Estimates for ideal, clean interfaces

{"compound": "Fm-3m NbC(100) on Pnnm CuSe2(101)", "method": "ML-r2SCAN+rVV10", "work of separation [J/m²]": 1.1}
{"compound": "hexagonal Ta2GaC(0001) grown on cubic LaNi2(110)", "method": "ML-r2SCAN+rVV10", "work of separation [J/m²]": 4.1}
{"compound": "cubic CoGa(110) grown on tetragonal MoO2(101)", "method": "ML-r2SCAN+rVV10", "work of separation [J/m²]": 1.8}
{"compound": "CrSi2-type TaGe2(0001) grown on zinc-blende BN(100)", "method": "ML-r2SCAN+rVV10", "remark": "this method failed a lab check: work of separation", "work of separation [J/m²]": 2.1}
{"compound": "rhombohedral NiCl2(0001) grown on α-CaF2(111)", "method": "ML-r2SCAN+rVV10", "work of separation [J/m²]": 0.2}
{"compound": "hexagonal Hf(0001) grown on hexagonal Co(10-11)", "method": "ML-r2SCAN+rVV10", "work of separation [J/m²]": 4.7}
{"compound": "HfSi(111) (FeB structure)–V(110) interface", "method": "ML-r2SCAN+rVV10", "remark": "this method has passed no lab check, and failed one on pairs that react", "work of separation [J/m²]": 4.1}
{"compound": "body-centered cubic Ta(110) grown on orthorhombic HfTe5(021)", "method": "ML-r2SCAN+rVV10", "work of separation [J/m²]": 2.2}
{"compound": "Cu3Au-type VIr3(100) grown on cubic Cs2TeBr6(100)", "method": "ML-r2SCAN+rVV10", "remark": "this method failed a lab check: work of separation", "work of separation [J/m²]": 0.6}
{"compound": "B2 TmTl(111) grown on antifluorite Ir2P(111)", "method": "ML-r2SCAN+rVV10", "work of separation [J/m²]": 3.2}
{"compound": "TaN(10-10) [P-62m] grown on hexagonal CaP(10-10)", "method": "ML-r2SCAN+rVV10", "remark": "this method failed a lab check: work of separation", "work of separation [J/m²]": 2.9}
{"compound": "PtSi(210) (MnP structure)–Hf(0001) interface", "method": "ML-r2SCAN+rVV10", "remark": "this method has passed no lab check, and failed one on pairs that react", "work of separation [J/m²]": 4.1}